# A fitted model's guesses for possibly hypothetical materials (not calculations)

ML-DFT (r2SCAN) predicts that dolomite-type MgSn(BO3)2(0001) surface has an ionization potential of 5.72 eV. ML-DFT (r2SCAN) gives CdS (000-1) with a Ni3Sn4 overlayer an interface energy of 0.73 J/m². ML-DFT (r2SCAN) predicts that CaRhNiP2 (I-4m2, tetragonal) has a plasma frequency of 3.91 eV. ML-GW (G0W0 from r²SCAN) predicts that NaSrLiGeO4 (R-3m, rhombohedral) has an estimated band gap of 6.53 eV. ML-r²SCAN+rVV10 gives La2ZnNiSe6 (P1) an estimated band gap of 0.12 eV. ML-r²SCAN with HSE06 band edges gives Al(Sn) in SrCaSn (Pnma, orthorhombic) (remark: further charges may be stable) a transition level above valence band (+1/0) of 0.01 eV. ML-r²SCAN+rVV10 predicts that amorphous Sn40S60 (remark: a learned potential made the glass) has a formation energy of -0.33 eV/atom. ML-r²SCAN+rVV10 with HSE06 band edges gives Rh (111)/LiYF4 (112) (scheelite structure) an electron barrier of 4.57 eV. an ML model of a dielectric-dependent hybrid with spin–orbit coupling predicts that the SrGeO3/PbTiO3 interface, (001) orientation, at the in-plane lattice constant of SrTiO3 (remark: this method failed a lab check) has an electron barrier from the first layer into the second of 1.29 eV. ML-r²SCAN+rVV10 predicts that Al0.85Nb0.15O1.65 glass (remark: a learned potential made the glass) has a formation energy of -3.16 eV/atom. ML-PBE0 gives SrMg2O3 (Cmc2_1, orthorhombic) a static dielectric constant of 8.8. ML-DFT (r2SCAN) gives FeCr3N2 (P4/nmm, tetragonal) an estimated band gap of 0.00 eV.